Estimates from a network trained on simulations for real and hypothetical materials:

## crystalline Ti3AlC4/a-HfO2 stack
ML-r²SCAN results
remark: a learned potential made the glass
unrelaxed work of separation: 3.6 J/m²

## largely disordered BeTi on amorphous Al2O3
ML-r²SCAN results
remark: a learned potential made the glass
unrelaxed work of separation: 4.0 J/m²

## largely disordered HfPt on amorphous ZrO2 with 7 O/nm² between them
ML-r²SCAN results
remark: a learned potential made the glass
unrelaxed work of separation: 4.3 J/m²

## crystalline LaNb on amorphous ZrO2
ML-r²SCAN results
remark: a learned potential made the glass
unrelaxed work of separation: 3.8 J/m²

## Sb3V on amorphous ZrO2
ML-r²SCAN results
remark: a learned potential made the glass
unrelaxed work of separation: 0.4 J/m²

## Tl3Ir on amorphous ZrO2
ML-r²SCAN results
remark: a learned potential made the glass
unrelaxed work of separation: 0.3 J/m²

## crystalline MoTa on amorphous Al2O3
ML-r²SCAN results
remark: a learned potential made the glass
unrelaxed work of separation: 2.7 J/m²

## Pb3Ir on amorphous SiO2
ML-r²SCAN results
remark: a learned potential made the glass
unrelaxed work of separation: 0.1 J/m²

## BiSc/a-HfO2 stack, interfacial oxygen 7 nm⁻²
ML-r²SCAN results
remark: a learned potential made the glass
unrelaxed work of separation: 3.5 J/m²

## Bi3Ni/a-Al2O3 stack
ML-r²SCAN results
remark: a learned potential made the glass
unrelaxed work of separation: 0.2 J/m²

## crystalline Ru3Al/a-Al2O3 stack, interfacial oxygen 2 nm⁻²
ML-r²SCAN results
remark: a learned potential made the glass
unrelaxed work of separation: 1.7 J/m²

## MnMo/a-ZrO2 stack
ML-r²SCAN results
remark: a learned potential made the glass
unrelaxed work of separation: 3.0 J/m²

## TcTi on amorphous HfO2
ML-r²SCAN results
remark: a learned potential made the glass
unrelaxed work of separation: 3.3 J/m²

## Ca3Ti on amorphous SiO2
ML-r²SCAN results
remark: a learned potential made the glass
unrelaxed work of separation: 3.2 J/m²

## SrTa on amorphous HfO2
ML-r²SCAN results
remark: a learned potential made the glass
unrelaxed work of separation: 2.6 J/m²

## crystalline Ir3Ag/a-ZrO2 stack, interfacial oxygen 2 nm⁻²
ML-r²SCAN results
remark: a learned potential made the glass
unrelaxed work of separation: 1.9 J/m²

## Tl3Pt/a-ZrO2 stack
ML-r²SCAN results
remark: a learned potential made the glass
unrelaxed work of separation: 0.3 J/m²

## Tl3Y/a-SiO2 stack
ML-r²SCAN results
remark: a learned potential made the glass
unrelaxed work of separation: 0.4 J/m²

## Fe3Ta/a-ZrO2 stack
ML-r²SCAN results
remark: a learned potential made the glass
unrelaxed work of separation: 3.0 J/m²

## Al3In/a-ZrO2 stack
ML-r²SCAN results
remark: a learned potential made the glass
unrelaxed work of separation: 1.8 J/m²

## crystalline Ag3Pt/a-HfSiO4 stack
ML-r²SCAN results
remark: a learned potential made the glass
unrelaxed work of separation: 0.5 J/m²

## crystalline TaC/a-Al2O3 stack, interfacial oxygen 2 nm⁻²
ML-r²SCAN results
remark: a learned potential made the glass
unrelaxed work of separation: 3.2 J/m²

## largely disordered Pb3Al/a-HfSiO4 stack
ML-r²SCAN results
remark: a learned potential made the glass
unrelaxed work of separation: 0.4 J/m²

## Ni3Be on amorphous HfSiO4
ML-r²SCAN results
remark: a learned potential made the glass
unrelaxed work of separation: 1.4 J/m²

## crystalline Zr3TiC4/a-HfSiO4 stack, interfacial oxygen 7 nm⁻²
ML-r²SCAN results
remark: a learned potential made the glass
unrelaxed work of separation: 1.5 J/m²

## crystalline NbVN2 on amorphous Al2O3 with 2 O/nm² between them
ML-r²SCAN results
remark: a learned potential made the glass
unrelaxed work of separation: 2.6 J/m²

## Cd3Ru on amorphous ZrO2
ML-r²SCAN results
remark: a learned potential made the glass
unrelaxed work of separation: 0.6 J/m²

## MoNb/a-Al2O3 stack
ML-r²SCAN results
remark: a learned potential made the glass
unrelaxed work of separation: 2.5 J/m²

## PtSc on amorphous HfSiO4
ML-r²SCAN results
remark: a learned potential made the glass
unrelaxed work of separation: 2.1 J/m²

## crystalline TaYN2/a-HfO2 stack, interfacial oxygen 2 nm⁻²
ML-r²SCAN results
remark: a learned potential made the glass
unrelaxed work of separation: 3.6 J/m²

## SnV/a-HfO2 stack, interfacial oxygen 7 nm⁻²
ML-r²SCAN results
remark: a learned potential made the glass
unrelaxed work of separation: 2.3 J/m²

## Si3Pt/a-Al2O3 stack
ML-r²SCAN results
remark: a learned potential made the glass
unrelaxed work of separation: 1.8 J/m²